Task: estimate the ML-r²SCAN result for ZrSr<sub>3</sub>O<sub>5</sub> [Immm].
Answer: E<sub>form</sub> -3.27 eV atom⁻¹

Q: What does ML-r²SCAN give for V<sub>2</sub>HfCa<sub>7</sub>NO<sub>16</sub> [I4mm]?
A: The E<sub>form</sub> is -2.85 eV atom⁻¹.

Task: estimate the ML-r²SCAN result for Ga<sub>2</sub>Pd<sub>4</sub>Ca [R3m].
Answer: E<sub>form</sub> -0.68 eV atom⁻¹

Task: estimate the ML-r²SCAN result for Sr<sub>2</sub>Ge<sub>3</sub> [I-43m].
Answer: E<sub>form</sub> -0.56 eV atom⁻¹